Approximate values from a learned model for known or invented materials (not simulated directly).

[ML-DFT (r2SCAN)] Cu2TeS (Pca21): ρ(300 K) = 51 micro-ohm cm
[ML-r²SCAN with HSE06 band edges] LiGaSiSe4 (I-4), Rh substitutional on Li, in the growth that favours it most (remark: further charges may be stable): energy of defect formation with the Fermi level at the gap centre = 1.61 eV
[ML-r²SCAN+rVV10 with HSE06 band edges] 1T-TaSe2 contact to 1L WSi2N4 (remark: this method failed a lab check): electron barrier height = 2.01 eV
[ML-DFT (r2SCAN)] V2Ni2Pt (Immm): ρ(300 K) = 31.2 micro-ohm cm